Ta2Nb2SeS7 (C2/m)
functional: ML-r²SCAN+rVV10
isochoric specific heat capacity (298 K): 0.312 J/g·K

CoTmF6 (R-3)
functional: ML-r²SCAN+U
isochoric specific heat capacity (298 K): 0.483 J/g·K

Cr8Cu (P-62m)
functional: ML-r²SCAN
isochoric specific heat capacity (298 K): 0.431 J/g·K

Ba2AgNbO6 (Fm-3m)
functional: ML-r²SCAN
isochoric specific heat capacity (298 K): 0.366 J/g·K

LiSr4Sn4N8F (P4nc)
functional: ML-r²SCAN
isochoric specific heat capacity (298 K): 0.377 J/g·K

BaZn2P2O8 (R-3)
functional: ML-r²SCAN
isochoric specific heat capacity (298 K): 0.494 J/g·K

NiIn2S4 (I-42m)
functional: ML-r²SCAN+rVV10
isochoric specific heat capacity (298 K): 0.380 J/g·K

Li3AuSe2 (P1)
functional: ML-r²SCAN
isochoric specific heat capacity (298 K): 0.360 J/g·K